Machine-learning estimates, not calculations

film of Nb4N5 (001) on Mo3Ge (100) / estimated r²SCAN+rVV10 / work of separation W_sep 3.36 J/m2